ML-r2SCAN+U predicts that Ni1 O4 Ti2 (No. 82) has a hole mass of 6 m_e.